Crystal	Space group	Theory	Bulk modulus K [GPa]
InTeS2	R-3m	ML-DFT-r2SCAN	60
KLi3Te2	C2/m	ML-r²SCAN+rVV10	20.9